Estimates from a network trained on simulations for known or invented materials:

With ML-r²SCAN, we obtain for SnI in P3̄m1 a ρ_calc of 5.05 g/cm³.